Approximate values: calculated results with some random noise added.

We consider Al migration by the interstitial mechanism in SiC (P63mc, 4H, charge +1), for which the approximate DFT (r2SCAN) upper bound on the 3D migration barrier is 1.4 eV.
If you need the E_b (isolated defects minus complex) for neutral defects for the C-Y pair (C_O–Y_Zr) in baddeleyite (ZrO₂), approximate hybrid DFT (HSE06) gives 2.9 eV.
For scandium sitting on aluminum or indium sites where the In₀.₅Al₀.₅As layer meets the underlying InP(001) (1.43×10¹⁴ cm⁻²), the segregation energy from bulk InP expected from approximate DFT (r2SCAN) is 0.08 eV.
The value we adopt for the approximate hybrid DFT (HSE06) energy for As-site substitution in the GaAs interior with respect to the main interfacial site of the Al₀.₂₅Ga₀.₇₅As/GaAs(001) heterojunction with an interfacial P_As defect (1.56×10¹⁴ cm⁻²) is about 0.07 eV.
Checked the approximate hybrid DFT (HSE06) E_b (isolated defects minus complex) for neutral defects for the Mg-Li pair (Mg_Zn–Liᵢ) in wurtzite ZnO (P6₃mc) and got -0.14 eV.
According to approximate r2SCAN+rVV10 with HSE06 band edges, the electron barrier from SrCaSi into CaNb₂O₄ for a Pbcm CaNb₂O₄(010)/Pnma SrCaSi(101) stack equals about 0.94 eV.
Evaluating the trap level E_t − E_v (+/-) for Ga on Al's site next to Ge on Al's site in alpha-Al2O3 (R-3c) with approximate PBE0 gives about 5.56 eV.
[approximate DFT (r2SCAN)] The migration barrier for 3D diffusion for vacancy-assisted diffusion of substitutional Be on In sites in zinc-blende InP (-4 charge state) (remark: The guest and the vacancy have formal charges of one sign, so they may repel, and be kept together only by the definition) is about 1.86 eV.
For the E_b (isolated defects minus complex) for Zr_Si⁰ + Hᵢ⁺ → (Zr_Si-Hᵢ)⁺ of the Zr-H pair (Zr_Si–Hᵢ) in α-quartz SiO₂, approximate DFT (r2SCAN) yields 0.28 eV.
With approximate DFT (r2SCAN), the solute segregation energy at the strongest trapping site for the Co(Ga) alloy at 750 K is -0.21 eV.
Based on approximate r2SCAN with hybrid band edges, the conduction band offset (BeO minus InAs) for a-BeO/indium arsenide (remark: a learned potential made the glass; this method failed its lab check) is estimated at about 5.1 eV.
